Machine-learning estimates, not calculations

## alpha-quartz silicon dioxide, Zn substitutional on Si adjacent to vanadium in an interstitial position
surrogate HSE06 results
remark: shallow levels aren't counted
transition level ε(+/0) measured from the VBM: 2.96 eV

## CaF$_2$ (calcium fluoride) (space group Fm$\bar{3}$m, No. 225), Cl substitutional on F adjacent to Ni in an interstitial position (Cl$_\text{F}$–Ni$_\text{i}$)
ML-estimated HSE06 results
remark: shallow levels aren't counted
transition level ε(2+/+) measured from the VBM: 3.69 eV

## 2H-aluminum nitride, Hf substitutional on Al adjacent to a Sn substitutional on Al (Hf$_\text{Al}$–Sn$_\text{Al}$)
ML-estimated HSE06 results
remark: shallow levels aren't counted
transition level ε(2+/0) measured from the VBM: 3.67 eV

## silicon-I, Te at a substitutional site adjacent to Fe in an interstitial position (Te$_\text{Si}$–Fe$_\text{i}$)
ML-predicted HSE06 results
remark: shallow levels aren't counted
transition level ε(2+/+) measured from the VBM: 0.56 eV

## bromellite (beryllia), As substitutional on O adjacent to a Hf substitutional on Be (As$_\text{O}$–Hf$_\text{Be}$)
ML-estimated HSE06 results
remark: shallow levels aren't counted
transition level ε(−/3−) measured from the VBM: 9.27 eV

## bixbyite yttrium(III) oxide, Ge substitutional on Y adjacent to a Nb substitutional on Y (Ge$_\text{Y}$–Nb$_\text{Y}$)
estimated HSE06 results
remark: shallow levels aren't counted
transition level ε(3+/+) measured from the VBM: 3.2 eV

## cubic zinc(II) selenide, W substitutional on Zn adjacent to H in an interstitial position (W$_\text{Zn}$–H$_\text{i}$)
surrogate HSE06 results
remark: shallow levels aren't counted
transition level ε(3+/+) measured from the VBM: 0.5 eV

## wurtzite gallium(III) nitride, Mn substitutional on Ga adjacent to an Y substitutional on Ga (Mn$_\text{Ga}$–Y$_\text{Ga}$)
ML-predicted HSE06 results
remark: shallow levels aren't counted
transition level ε(+/0) measured from the VBM: 0.88 eV

## cubic scandium(III) oxide (space group Ia$\bar{3}$, No. 206), Ni substitutional on Sc adjacent to Na in an interstitial position (Ni$_\text{Sc}$–Na$_\text{i}$)
ML-predicted HSE06 results
remark: shallow levels aren't counted
transition level ε(2+/+) measured from the VBM: 0.59 eV

## 2H-tungsten diselenide (space group P6$_3$/mmc, No. 194), Cu substitutional on W adjacent to an O substitutional on Se (Cu$_\text{W}$–O$_\text{Se}$)
estimated HSE06 results
remark: shallow levels aren't counted
transition level ε(2−/3−) measured from the VBM: 1.34 eV

## ordered Hf$_{0.5}$Zr$_{0.5}$O$_2$ (space group Pc, No. 7), F substitutional on O adjacent to a Li substitutional on Zr (F$_\text{O}$–Li$_\text{Zr}$), ordered mixed crystal
surrogate HSE06 results
remark: shallow levels aren't counted
transition level ε(+/0) measured from the VBM: 0.9 eV

## MgO (magnesia) (space group Fm$\bar{3}$m, No. 225), Ba substitutional on Mg adjacent to Cr in an interstitial position (Ba$_\text{Mg}$–Cr$_\text{i}$)
surrogate HSE06 results
remark: shallow levels aren't counted
transition level ε(3+/2+) measured from the VBM: 1.78 eV